Machine-learning estimates for real and hypothetical materials:

* Ho$_{0.5}$Si$_{0.5}$N$_{1.17}$/silicon gate stack: ML-r2SCAN with hybrid band edges (remark: a learned potential made the glass; this method failed a lab check; 4f levels left out) CBM of Ho$_{0.5}$Si$_{0.5}$N$_{1.17}$ relative to Si 1.15 eV
* amorphous Hf0.6Zr0.4O1.45N0.36 on monolayer WSe2: ML-r2SCAN with hybrid band edges (remark: a learned potential made the glass; this method failed a lab check) CBM of Hf$_{0.6}$Zr$_{0.4}$O$_{1.45}$N$_{0.36}$ relative to WSe$_2$ 1.11 eV
* Si$_2$Tb$_2$O$_7$/4H-SiC gate stack: ML-r2SCAN with hybrid band edges (remark: a learned potential made the glass; this method failed a lab check; 4f levels left out) CBM of Si$_2$Tb$_2$O$_7$ relative to 4H-SiC 1.59 eV
* amorphous Hf0.7Ga0.3O1.35Lu0.34 on InGaAs2: ML-r2SCAN with hybrid band edges (remark: a learned potential made the glass; this method failed a lab check) CBM of Hf$_{0.7}$Ga$_{0.3}$O$_{1.35}$Lu$_{0.34}$ relative to InGaAs$_2$ 2.37 eV
* amorphous Al0.9Hf0.1O1.13N0.28 on monolayer MoS2: ML-r2SCAN with hybrid band edges (remark: a learned potential made the glass; this method failed a lab check) CBM of Al$_{0.9}$Hf$_{0.1}$O$_{1.13}$N$_{0.28}$ relative to MoS$_2$ 2.10 eV
* amorphous AlBO3 on monolayer MoS2: ML-r2SCAN with hybrid band edges (remark: a learned potential made the glass; this method failed a lab check) CBM of AlBO$_3$ relative to MoS$_2$ 2.81 eV
* Ti$_{0.9}$Zr$_{0.1}$O$_{1.71}$N$_{0.19}$/gallium nitride gate stack: ML-r2SCAN with hybrid band edges (remark: a learned potential made the glass; this method failed a lab check) CBM of Ti$_{0.9}$Zr$_{0.1}$O$_{1.71}$N$_{0.19}$ relative to GaN 0.42 eV
* amorphous Sc0.8Si0.2O1.6 on 4H-SiC: ML-r2SCAN with hybrid band edges (remark: a learned potential made the glass; this method failed a lab check) CBM of Sc$_{0.8}$Si$_{0.2}$O$_{1.6}$ relative to 4H-SiC 1.13 eV
* amorphous SrZrO3 on InAlAs2: ML-r2SCAN with hybrid band edges (remark: a learned potential made the glass; this method failed a lab check) CBM of SrZrO$_3$ relative to InAlAs$_2$ 1.68 eV
* La$_{0.9}$Ca$_{0.1}$O$_{1.45}$/silicon gate stack: ML-r2SCAN with hybrid band edges (remark: a learned potential made the glass; this method failed a lab check) CBM of La$_{0.9}$Ca$_{0.1}$O$_{1.45}$ relative to Si 1.70 eV
* La$_{0.6}$Zr$_{0.4}$O$_{1.24}$N$_{0.31}$/single-layer molybdenum diselenide gate stack: ML-r2SCAN with hybrid band edges (remark: a learned potential made the glass; this method failed a lab check) CBM of La$_{0.6}$Zr$_{0.4}$O$_{1.24}$N$_{0.31}$ relative to MoSe$_2$ 2.66 eV
* Ca$_{0.8}$Ge$_{0.2}$O$_{1.2}$/single-layer tungsten diselenide gate stack: ML-r2SCAN with hybrid band edges (remark: a learned potential made the glass; this method failed a lab check) CBM of Ca$_{0.8}$Ge$_{0.2}$O$_{1.2}$ relative to WSe$_2$ 2.41 eV
* Sc$_{0.8}$Y$_{0.2}$O$_{1.5}$/AlGaAs$_2$ gate stack: ML-r2SCAN with hybrid band edges (remark: a learned potential made the glass; this method failed a lab check) CBM of Sc$_{0.8}$Y$_{0.2}$O$_{1.5}$ relative to AlGaAs$_2$ 1.29 eV
* Al$_{0.5}$Sc$_{0.5}$O$_{0.91}$N$_{0.39}$/silicon gate stack: ML-r2SCAN with hybrid band edges (remark: a learned potential made the glass; this method failed a lab check) CBM of Al$_{0.5}$Sc$_{0.5}$O$_{0.91}$N$_{0.39}$ relative to Si 1.32 eV
* AlTaTe$_4$/Si$_3$Ge gate stack: ML-r2SCAN with hybrid band edges (remark: a learned potential made the glass; this method failed a lab check) CBM of AlTaTe$_4$ relative to Si$_3$Ge 1.15 eV
* Ti$_{0.5}$Zr$_{0.5}$O$_{1.45}$N$_{0.36}$/4H-SiC gate stack: ML-r2SCAN with hybrid band edges (remark: a learned potential made the glass; this method failed a lab check) CBM of Ti$_{0.5}$Zr$_{0.5}$O$_{1.45}$N$_{0.36}$ relative to 4H-SiC -0.64 eV
* Al$_{0.8}$Ti$_{0.2}$O$_{1.6}$/single-layer tungsten diselenide gate stack: ML-r2SCAN with hybrid band edges (remark: a learned potential made the glass; this method failed a lab check) CBM of Al$_{0.8}$Ti$_{0.2}$O$_{1.6}$ relative to WSe$_2$ 0.80 eV
* Ge$_{0.9}$Ga$_{0.1}$O$_{1.95}$/gallium phosphide gate stack: ML-r2SCAN with hybrid band edges (remark: a learned potential made the glass; this method failed a lab check) CBM of Ge$_{0.9}$Ga$_{0.1}$O$_{1.95}$ relative to GaP 0.39 eV
* La$_{0.6}$Be$_{0.4}$O$_{1.3}$/single-layer tungsten diselenide gate stack: ML-r2SCAN with hybrid band edges (remark: a learned potential made the glass; this method failed a lab check) CBM of La$_{0.6}$Be$_{0.4}$O$_{1.3}$ relative to WSe$_2$ 3.11 eV
* Sr$_{0.6}$Sc$_{0.4}$O$_{1.2}$/gallium nitride gate stack: ML-r2SCAN with hybrid band edges (remark: a learned potential made the glass; this method failed a lab check) CBM of Sr$_{0.6}$Sc$_{0.4}$O$_{1.2}$ relative to GaN 1.55 eV
* Sc$_2$Zr$_2$O$_7$/gallium arsenide gate stack: ML-r2SCAN with hybrid band edges, after melting in r2SCAN (remark: this method failed a lab check) CBM of Sc$_2$Zr$_2$O$_7$ relative to GaAs 1.74 eV
* amorphous Sc0.8Si0.2O1.6 on GaN: ML-r2SCAN with hybrid band edges (remark: a learned potential made the glass; this method failed a lab check) CBM of Sc$_{0.8}$Si$_{0.2}$O$_{1.6}$ relative to GaN 2.30 eV
* Sr$_{0.6}$Si$_{0.4}$O$_{1.4}$/single-layer molybdenum disulfide gate stack: ML-r2SCAN with hybrid band edges (remark: a learned potential made the glass; this method failed a lab check) CBM of Sr$_{0.6}$Si$_{0.4}$O$_{1.4}$ relative to MoS$_2$ 3.63 eV
* GaNdO$_3$/single-layer tungsten diselenide gate stack: ML-r2SCAN with hybrid band edges (remark: a learned potential made the glass; this method failed a lab check; 4f levels left out) CBM of GaNdO$_3$ relative to WSe$_2$ 1.70 eV
* Sc$_2$Ti$_2$S$_7$/SiGe gate stack: ML-r2SCAN with hybrid band edges (remark: a learned potential made the glass; this method failed a lab check) CBM of Sc$_2$Ti$_2$S$_7$ relative to SiGe 0.78 eV
* holmium oxide/Si$_3$Ge gate stack: ML-r2SCAN with hybrid band edges (remark: a learned potential made the glass; this method failed a lab check; 4f levels left out) CBM of Ho$_2$O$_3$ relative to Si$_3$Ge 1.75 eV
* Be$_{0.2}$Ba$_{0.8}$O/SiGe$_3$ gate stack: ML-r2SCAN with hybrid band edges (remark: a learned potential made the glass; this method failed a lab check) CBM of Ba$_{0.8}$Be$_{0.2}$O$_1$ relative to SiGe$_3$ 1.57 eV
* amorphous Hf0.7Ta0.3O1.31N0.56 on 4H-SiC: ML-r2SCAN with hybrid band edges (remark: a learned potential made the glass; this method failed a lab check) CBM of Hf$_{0.7}$Ta$_{0.3}$O$_{1.31}$N$_{0.56}$ relative to 4H-SiC -0.11 eV
* Sc$_{0.8}$Ti$_{0.2}$O$_{1.6}$/4H-SiC gate stack: ML-r2SCAN with hybrid band edges (remark: a learned potential made the glass; this method failed a lab check) CBM of Sc$_{0.8}$Ti$_{0.2}$O$_{1.6}$ relative to 4H-SiC 0.18 eV
* Be$_{0.8}$Dy$_{0.2}$O$_{1.1}$/4H-SiC gate stack: ML-r2SCAN with hybrid band edges (remark: a learned potential made the glass; this method failed a lab check; 4f levels left out) CBM of Be$_{0.8}$Dy$_{0.2}$O$_{1.1}$ relative to 4H-SiC 1.39 eV
* amorphous Hf0.6Sm0.4O1.8 on monolayer WSe2: ML-r2SCAN with hybrid band edges (remark: a learned potential made the glass; this method failed a lab check; 4f levels left out) CBM of Hf$_{0.6}$Sm$_{0.4}$O$_{1.8}$ relative to WSe$_2$ 2.21 eV
* amorphous Hf0.8P0.2O2.1 on monolayer MoSe2: ML-r2SCAN with hybrid band edges (remark: a learned potential made the glass; this method failed a lab check) CBM of Hf$_{0.8}$P$_{0.2}$O$_{2.1}$ relative to MoSe$_2$ 1.96 eV